According to ML-r²SCAN, LiTl2GaF6(111) surface (Fm-3m) has an ionization energy of 6.4 eV.

According to ML-HSE06, La2SiPSe4N3 (Cmc21) has a predicted band gap of 2.4 eV.

At the ML-r²SCAN+U level, SrCrVO5 (C2/c) shows a formation energy of -2.7 eV/atom.

According to ML-r²SCAN+D3, glassy Ga45S41Sb14 (remark: a learned potential made the glass) has a formation energy of -0.5 eV/atom.

According to ML-r²SCAN, a NiGe/β-Ga2O3(-201) Schottky contact has an interface energy of 1.5 J/m².

According to ML-r²SCAN, Al3Sc on an a-ZrO2 substrate (remark: a learned potential made the glass; this method failed a lab check) has an effective work function of 3.7 eV.

According to ML-r²SCAN+rVV10, Ra4SnBi(001) surface (P4/mmm) has a surface energy of 0.4 J/m2.

At the ML-HSE06 level, the point defect Zn_Mg in Mg4Zn12Se15S (Cm) (remark: further charges may be stable) shows a transition level above valence band (0/-1) of 3.0 eV.

At the ML-r²SCAN level, Hf3Nb9Ge4N8 (Pma2) shows a plasma frequency of 3.2 eV.

At the ML-r²SCAN+U level, NaCoInF6 (P-31c) shows a formation energy of -2.7 eV/atom.

At the ML-r²SCAN level, SrZnCoF6 (P312) shows a hole mass of 39 m_e.

At the ML-RPBE level, the (130) surface of Ti4GaSb2 (Cmcm) shows an adsorption energy of N by RPBE of -2.2 eV.

According to ML-r²SCAN, CdZnGe2AsP3 (P1) has a hole mass of 0.4 m_e.

At the ML-r²SCAN level, the point defect V_C[0] in Pr2In2ReNi2C2 (Cmcm) (C-rich) shows a formation energy of 1.5 eV.

At the ML-r²SCAN level, Sr4Cd2Si3Sn3P12 (C2/c) shows a mean lattice thermal conductivity with one isotope of each element at 300 K by the Boltzmann equation in r2SCAN of 1.3 W/(m K).

At the ML-r²SCAN level, Ir3In2S2 (R-3m) shows a plasma frequency of 3.0 eV.